Ca4Pt3Ru (space group Imm2) was studied in ML-r²SCAN, where its reflectance (dip in reflectance) equals 42.5 %. Sr3Sn9Au2 (space group P63/mmc) was studied in ML-r²SCAN, where its reflectance (dip in reflectance) equals 61.0 %. SrIn2Si2SnSb (space group P4/nmm) was studied in ML-r2SCAN+rVV10, where its reflectance (dip in reflectance) equals 55.1 %. Within ML-r²SCAN, Ba4Ga6AgSn8Rh (space group No. 115) is found to have a reflectance (dip in reflectance) of 54.4 %. La4ScAl4Ga2 (space group No. 6) was studied in ML-r²SCAN, where its reflectance (dip in reflectance) equals 53.9 %. Within ML-r²SCAN, PtGa2Al (space group Cmcm) is found to have a reflectance (dip in reflectance) of 56.0 %. Within ML-r²SCAN, Na3Sc3Os10Pb4 (space group No. 10) is found to have a reflectance (dip in reflectance) of 46.3 %. Within ML-r²SCAN, LaYCu2As4 (space group No. 99) is found to have a reflectance (dip in reflectance) of 40.4 %. Ba3Fe3AsN2 (space group No. 154) was studied in ML-r2SCAN+rVV10, where its reflectance (dip in reflectance) equals 33.0 %. Ca8Mg (space group No. 139) was studied in ML-r²SCAN, where its reflectance (dip in reflectance) equals 50.0 %. Within ML-r²SCAN, Zn3BiPd2 (space group No. 141) is found to have a reflectance (dip in reflectance) of 55.2 %. WMn4Pb4 (space group No. 12) was studied in ML-r²SCAN, where its reflectance (dip in reflectance) equals 53.2 %. Within ML-r²SCAN, Zr4Co16Ru5Rh15 (space group No. 4) is found to have a reflectance (dip in reflectance) of 60.2 %. Within ML-r²SCAN, Sr2LaErAl11Ir2 (space group No. 44) is found to have a reflectance (dip in reflectance) of 49.7 %. Within ML-r²SCAN, Sr2ZnIn3 (space group C222) is found to have a reflectance (dip in reflectance) of 55.6 %. HfTiCo2F2Ca2 (space group No. 115) was studied in ML-r²SCAN, where its reflectance (dip in reflectance) equals 38.7 %. YBaLa2Co (space group P4/mmm) was studied in ML-r²SCAN, where its reflectance (dip in reflectance) equals 52.5 %. CeMgCu2 (space group No. 194) was studied in ML-r²SCAN, where its reflectance (dip in reflectance) equals 42.4 %. Within ML-r²SCAN, Sr2Au2Ga3 (space group C2/m) is found to have a reflectance (dip in reflectance) of 52.4 %. LaScCu4Ag8 (space group No. 226) was studied in ML-r²SCAN, where its reflectance (dip in reflectance) equals 49.2 %. MgSc4Ga4Pt2Au2 (space group R3) was studied in ML-r²SCAN, where its reflectance (dip in reflectance) equals 47.0 %. Ta21In26Co8Se15 (space group No. 38) was studied in ML-r²SCAN, where its reflectance (dip in reflectance) equals 46.4 %. BaLa2Mn2O7 (space group No. 139) was studied in ML-r2SCAN+U, where its reflectance (dip in reflectance) equals 8.4 %. Within ML-r²SCAN, Zr2RhCu (space group Fm-3m) is found to have a reflectance (dip in reflectance) of 31.2 %.